All values below are estimates from a machine-learned model of what the named method would give, not calculations or measurements. Some random noise has been added.

Within the ML-estimated r2SCAN meta-GGA approximation, the segregation energy (energy change on moving the dopant from inside the semiconductor to its most stable interface site) for the HfMo2/Si(110) interface with the Al interstitial (remark: an idealized interface) takes the value -3.4 eV.
With exchange and correlation described by ML-estimated r2SCAN meta-GGA, the segregation energy (minimum dopant energy over interface sites minus its energy within the semiconductor) for an extra Sc atom between lattice sites at an interface site in the Cd/Si(110) stack (remark: an idealized interface) is -1.97 eV.
Going by ML-estimated r2SCAN meta-GGA, the segregation energy (minimum dopant energy over interface sites minus its energy within the semiconductor) for the RhO2/Ge(111) heterointerface hosting a single S atom replacing Ge (remark: an idealized interface) should be -2.6 eV.
The entry for the Al-on-Ge substitution at the plane of contact between Zr5Ge3 (Mn5Si3 type) and Ge(110) (remark: an idealized interface) records the ML-estimated r2SCAN meta-GGA dopant segregation energy as -0.6 eV.
According to ML-estimated r2SCAN meta-GGA, the segregation energy (dopant energy at the best interface site minus that inside the semiconductor) for an interface between Lu3Si5 and Si(111) containing Mn at an interstitial site (remark: an idealized interface) equals -1.5 eV.
Q: What is the ML-estimated r2SCAN meta-GGA segregation energy (negative when the best interface site is more stable than a site inside the semiconductor) for a single Sc interstitial sitting between the Yb3Si5 film and the SiGe(001) surface (remark: an idealized interface)? A: -1.0 eV.
If ML-estimated r2SCAN meta-GGA is used for interstitial Sc at the interface of Ge(001) with an overlayer of NiSi (MnP type) (remark: an idealized interface), the resulting segregation energy per dopant atom is -1.96 eV.
The solute segregation energy (energy with the dopant at its preferred interface site less that with it in the semiconductor) for one Nb atom in an interstitial position at the interface of Ru (hcp) on Ge(001) (remark: an idealized interface), according to ML-estimated r2SCAN meta-GGA, is -2.1 eV.
In ML-estimated r2SCAN meta-GGA, the interface segregation energy (lowest-energy interface site minus semiconductor bulk site) associated with a single Co interstitial at an interface site in the VGe2/Ge(110) stack (remark: an idealized interface) is about -1.70 eV.
In this work, the solute segregation energy (energy with the dopant at its preferred interface site less that with it in the semiconductor) for the Zn-on-Si substitution placed at the Nb3Pt (relaxed from COD 1538015)-on-Si(001) interface (remark: an idealized interface) at the ML-estimated r2SCAN meta-GGA level is -2.0 eV.
Modelling the Zn-on-Si substitution at the buried interface of Cu3Se2 (relaxed from COD 9009856)-covered Si(110) (remark: an idealized interface) with ML-estimated r2SCAN meta-GGA, one finds that the interfacial segregation energy is -1.7 eV.
The table lists the ML-estimated r2SCAN meta-GGA bulk-to-interface segregation energy for the Sn_Ge substitutional defect at the plane of contact between Mo3Si (A15) and Ge(110) (remark: an idealized interface) as about -0.1 eV.
With ML-estimated r2SCAN meta-GGA, the dopant segregation energy (best interface site relative to the semiconductor interior, negative if the interface is preferred) for the Hf5Si3 (Mn5Si3 type)/SiGe(110) interface with Te substituting for Si (remark: an idealized interface) is -1.9 eV.
[ML-estimated r2SCAN meta-GGA] The dopant segregation energy (best interface site relative to the semiconductor interior, negative if the interface is preferred) for the Na_i defect at the boundary between Si(111) and a film of TiB2 (remark: an idealized interface) is about -0.64 eV.
Based on ML-estimated r2SCAN meta-GGA, the segregation energy for one As atom in place of a host Si atom at the interface of Si(110) with an overlayer of NbGe2 (CrSi2 type) (remark: an idealized interface) is estimated at -1.4 eV.
The ML-estimated r2SCAN meta-GGA number for the minimum segregation energy (interface minus semiconductor interior, at the most favourable site) of the Mg/SiGe(001) interface with an extra Al atom between lattice sites (remark: an idealized interface) is about -3.41 eV.
As for the P_Si substitutional defect at the buried interface of amorphous Lu0.8Ti0.2O1.6-covered Si(001) (remark: an idealized interface; a learned potential made the glass), the segregation energy (final minus initial energy as the dopant leaves the semiconductor interior for the best interface site) with ML-estimated r2SCAN meta-GGA comes out at -0.55 eV.
Applied to the Sc_i defect located at the Si(001)/HfZn2 boundary (remark: an idealized interface), ML-estimated r2SCAN meta-GGA gives the segregation energy (negative when the best interface site is more stable than a site inside the semiconductor) as -2.27 eV.
